Task: estimate the ML-r2SCAN+rVV10 result for K2NaZn4InF12 (Imm2).
Answer: mean electron mass 0.90 electron masses

Q: What does ML-r2SCAN with hybrid band edges give for amorphous La0.7Er0.3O1.5 on 4H-SiC (remark: a learned potential made the glass; this method failed a lab check; 4f levels left out)?
A: The electron barrier is 0.01 eV.

Q: What does ML-PBEsol give for In<sub>2</sub>FeP<sub>2</sub> (P4/mbm, No. 127)?
A: The energy of formation is -0.12 eV per atom.

Task: estimate the ML-r2SCAN with HSE06 band edges result for Zr on Pr's site in LiPrO2 (P21/c) (in the growth that favours it most) (remark: further charges may be stable).
Answer: formation energy with Fermi level in mid gap -0.32 eV

Q: What does ML-r2SCAN+rVV10 give for lanthanum hafnium titanium oxide glass (Hf/(La+Hf+Ti) = 0.38, Ti/(La+Hf+Ti) = 0.05) (remark: a learned potential made the glass)?
A: The formation energy is -3.75 eV/atom.

Task: estimate the ML-r2SCAN+rVV10 result for silicon phosphorus zirconium oxide glass (P/(Si+P+Zr) = 0.35, Zr/(Si+P+Zr) = 0.28) (remark: a learned potential made the glass).
Answer: density 3.07 g/cm³

Q: What does ML-r2SCAN+U give for TiFe<sub>4</sub>Bi<sub>4</sub>CaO<sub>15</sub> (Cm, No. 8)?
A: The mean electron mass is 4.7 electron masses.

Task: estimate the ML-r2SCAN+rVV10 result for the FeBaO<sub>3</sub> (100) surface (Pm-3m, No. 221).
Answer: work function 4.54 eV